Wherever a method is named below, the value is a machine-learned estimate of what it would give, not a calculation or measurement. Some random noise has been added.

With the ML-predicted HSE06 functional, the defect-pair binding energy (all species neutral, positive for attraction) for germanium with Hf on the Ge sublattice sitting right next to interstitial Pd works out to about 1.1 eV.
The short answer is that the ML-predicted HSE06 interstitial trapping energy for one W atom in an interstitial position trapped by a vacant site bordered by three Te in substitutional positions in Si (Fd-3m) (remark: all defects neutral) is about 1.2 eV.
Note that the ML-predicted HSE06 interstitial binding energy (relative to the existing neutral cluster and a distant neutral interstitial, positive if bound) for the S interstitial held at a vacant site bordered by one Zn in substitutional positions in Si is 5.27 eV.
Entry for an interstitial Pt atom paired with the Hf interstitial at nearest-neighbour distance in Ge (Fd-3m): ML-predicted HSE06 pair stabilization energy (energy saved by combining two neutral defects into a neutral complex) = 0.86 eV.
Density functional theory with ML-predicted HSE06 puts the total binding energy for a vacant site bordered by one S and two P in substitutional positions in germanium (remark: all defects neutral) at 5.1 eV.
The ML-predicted HSE06 functional places the pairwise binding energy for a complex of the Ta_i defect and a single Zr interstitial at nearest-neighbour separation in germanium (remark: all defects neutral) at about 1.59 eV.
For a system consisting of the Ni_i defect trapped by the dopant-decorated vacancy Al2V in Si, the ML-predicted HSE06 sequential binding energy (energy with which the preformed neutral cluster holds one further neutral interstitial) is 1.9 eV.
If ML-predicted HSE06 is used for the first-neighbour pair formed by an extra Mn atom between lattice sites and one Au atom in an interstitial position in Ge (Fd-3m), the resulting neutral complex binding energy is 0.9 eV.
For an interstitial F atom paired with vanadium occupying one Ge site at nearest-neighbour distance in germanium, the complex binding energy (sum of the two neutral formation energies minus that of the neutral pair) expected from ML-predicted HSE06 is 2.2 eV.
If ML-predicted HSE06 is used for a complex of the N interstitial and a single C atom replacing Si at nearest-neighbour separation in silicon, the resulting association energy (energy released on pairing, with all species neutral) is 0.9 eV.
Estimated pair binding energy for the first-neighbour pair formed by the Au_i defect and F substituting for Ge in SiGe (F-43m) (remark: all defects neutral) (ML-predicted HSE06): about 3.52 eV.
